Estimated by a model fitted to DFT

CuPd(110) on top of ζ-Fe2N-type V2C(110) / estimated r2SCAN+rVV10 (remark: this method has passed no lab check, and failed one on pairs that react) / work of separation 3.93 J/m2
hexagonal Nb5N6(0001) with a tetragonal CoSn2(100) overlayer / estimated r2SCAN+rVV10 / work of separation 1.95 J/m2
hexagonal Pt2Ge(10-10) with an orthorhombic Pt2Ge3(201) overlayer / estimated r2SCAN+rVV10 / work of separation 2.74 J/m2
Pnma Ru4Si3(010) on Fd-3m YNi2(111) / estimated r2SCAN+rVV10 / work of separation 3.42 J/m2
hexagonal MoP(0001) with a 3C-Ag(110) overlayer / estimated r2SCAN+rVV10 / work of separation 2.85 J/m2
cubic pyrochlore Ca2Ta2O7(100) with a tetragonal TiAl3(112) overlayer / estimated r2SCAN+rVV10 (remark: this method failed a lab check: work of separation) / work of separation 1.12 J/m2
Cmcm La3TaO7(001) on P-4m2 Si3Ge(112) [diamond structure (110)] / estimated r2SCAN+rVV10 / work of separation 1.83 J/m2
hexagonal CdSe(0001)B with a trigonal Ti6O(0001) overlayer / estimated r2SCAN+rVV10 (remark: this method failed a lab check: work of separation) / work of separation 2.92 J/m2
orthorhombic Cu2SnTe3(010) with a rhombohedral PdCoO2(01-12) overlayer / estimated r2SCAN+rVV10 / work of separation 1.06 J/m2
orthorhombic Sr2Si(010) with a cubic La(111) overlayer / estimated r2SCAN+rVV10 (remark: this method failed a lab check: work of separation) / work of separation 1.39 J/m2
cubic pyrochlore Ca2Ta2O7(100) with a rhombohedral perovskite PrAlO3(01-12) overlayer / estimated r2SCAN+rVV10 / work of separation 2.19 J/m2
rhombohedral BiI3(01-12) with a face-centered cubic Au(110) overlayer / estimated r2SCAN+rVV10 (remark: this method failed a lab check: work of separation) / work of separation 0.81 J/m2